Estimates, from a fitted model

Columns: ML-estimated Debye temperature [kelvin]; ML-estimated coefficient of thermal conductivity [W/(cm K)]
La0.44Ta0.44Co6.32Al0.8 is 371 0.134
ZrMg is 320 0.260
CdBr3 is 136 0.0079
SmPd3B2 is 342 0.211
Cr2Al0.9Ga0.1B2 is 785 0.130
PrAgGe is 286 0.0190
Ca2MoO4 is 488 0.0457
Cr0.84Re0.16 is 519 0.240